Task: estimate the ML-r2SCAN+rVV10 result for a (203) slab of ordered Mg₀.₈Hg₀.₂S (P2/m, No. 10).
Answer: ionization energy 5.60 eV